Rough figures, taken from calculations and perturbed at random

According to approximate HSE06, Ti on Hf's site next to interstitial H in monoclinic HfO2 has a pair binding energy for a Fermi level at the host's own trapped hole's level of -0.44 eV. At the approximate HSE06 level, the Ga interstitial and a single In atom replacing Ga on neighbouring sites in wurtzite GaN shows a binding energy (attraction positive) for In_Ga(0) + Ga_i(+1) → In_Ga–Ga_i(+1) of 0 eV.